crystal & space group & system & theory & remark & result \\
\hline
Li3MnCoAuSe4 & P212121 & at 300 K & ML-r2SCAN+rVV10 & - & phonon thermal conductivity of the isotopically pure crystal 0.8 W m-1 K-1 \\
Ag$_{2}$AlBO$_{4}$ & No. 134 & - & ML-r²SCAN & - & rigidity modulus 50 GPa \\
melt-quenched amorphous InSnZnO$_{x}$ (In:Sn:Zn = 42:29:29) & - & - & ML-r2SCAN+rVV10 & a learned potential made the glass & Young's modulus E 111 GPa \\
Ta$_{2}$Ge$_{3}$SO$_{10}$ & No. 5 & - & ML-r2SCAN+rVV10 & - & estimated VBM–CBM gap 3.0 eV \\
AlAsP (P fraction 0.0625)/GaAlAs (Ga fraction 0.3125), pseudomorphic on InP(001) & - & - & ML-HSE06+SOC & this method failed a lab check & barrier height for holes going from AlAs$_{0.9375}$P$_{0.0625}$ to Ga$_{0.3125}$Al$_{0.6875}$As -0.2 eV \\
CdAlSbS & No. 12 & - & ML-r²SCAN & - & bulk modulus B 52 GPa \\
magnesium dichromate (MgCr$_{2}$O$_{7}$) & No. 4 & - & ML-r²SCAN & - & static dielectric constant κ 5.5 \\
melt-quenched amorphous Si$_{0.8}$Al$_{0.11}$B$_{0.09}$O$_{1.9}$ & - & - & ML-r2SCAN with HSE06's shift & a learned potential made the glass; this method failed a lab check & estimated band gap energy by the Tauc method 7.5 eV \\
InAs0.3125P0.6875/In0.0625Ga0.9375Sb on InP(110) & - & - & ML-HSE06+SOC & this method failed a lab check & barrier height for holes going from InAs$_{0.3125}$P$_{0.6875}$ to In$_{0.0625}$Ga$_{0.9375}$Sb -1.1 eV \\
TiAuIn & F-43m & temperature: 300 & ML-r²SCAN & - & isotope-pure κ$_{ph}$ at room temperature, averaged over directions (BTE, r2SCAN) 13 W m-1 K-1 \\
BaCa$_{10}$La$_{3}$Pt$_{5}$ & No. 47 & - & ML-r²SCAN & - & bulk modulus B 28 GPa \\
Cu$_{2}$SnPS$_{4}$F & No. 4 & - & ML-HSE06 & - & estimated VBM–CBM gap 2.2 eV \\